## Zn2FeSn [#139]
ML-r2SCAN results
interband ε2 (5 eV): 7.93

## ScHf [#59]
ML-r2SCAN results
interband ε2 (5 eV): 6.22